ML estimates for possibly hypothetical materials.

With ML-r²SCAN+rVV10 with HSE06 band edges, we obtain for an iodine dopant on a tellurium site in sphalerite ZnTe (remark: further charges may be stable) a transition level above valence band (0/-1) of 2.3 eV. Calculations on a nitrogen dopant on an oxygen site in orthorhombic Ag3 O4 V1 (space group P212121) with ML-r²SCAN with HSE06 band edges (remark: further charges may be stable) yield a transition level above valence band (0/-1) of 1.0 eV. With ML-DFT-HSE06, we obtain for W on Ta's site in LaTaO4 (space group P21/c) (remark: further charges may be stable) a transition level above valence band (0/-1) of 4.1 eV. With ML-DFT-HSE06, we obtain for a rhenium vacancy defect in trigonal As1 Mn1 O7 Re1 (space group P-3) (remark: further charges may be stable) a transition level above valence band (0/-1) of 2.0 eV. With ML-DD-RSH-CAM, we obtain for an oxygen vacancy defect in cubic Ca3 O4 Zn1 (space group P-43m) (remark: further charges may be stable) a transition level above valence band (0/-1) of 5.9 eV. With ML-r²SCAN+rVV10 with HSE06 band edges, we obtain for N on O's site in Sn3O4 (space group P21/c) (remark: further charges may be stable) a transition level above valence band (0/-1) of 0.8 eV. With ML-r²SCAN+rVV10 with HSE06 band edges, we obtain for the antimony self-interstitial in cubic Ga7 In1 Sb8 (space group F-43m) (remark: further charges may be stable) a transition level above valence band (0/-1) of 0.5 eV. With ML-DFT-HSE06, we obtain for an iron vacancy defect in orthorhombic Ag1 Fe1 Se2 (space group Ibam) (remark: further charges may be stable) a transition level above valence band (0/-1) of 0.6 eV. Calculations on a nitrogen dopant on a sulfur site in monoclinic Cu2 Ga2 S1 Te3 (space group C2) with ML-r²SCAN+rVV10 with HSE06 band edges (remark: further charges may be stable) yield a transition level above valence band (0/-1) of 0.0 eV. With ML-DFT-HSE06, we obtain for a magnesium dopant on an indium site in cubic As1 In1 (space group F-43m) (remark: further charges may be stable) a transition level above valence band (0/-1) of 0.0 eV. With ML-DFT-HSE06, we obtain for a chromium dopant on a platinum site in cubic Ge2 In6 O9 Pt1 (space group Fm-3m) (remark: further charges may be stable) a transition level above valence band (0/-1) of 1.0 eV. With ML-r²SCAN with HSE06 band edges, we obtain for the oxygen self-interstitial in triclinic Al10 B12 O41 Sn8 (space group P-1) (remark: further charges may be stable) a transition level above valence band (0/-1) of 1.7 eV.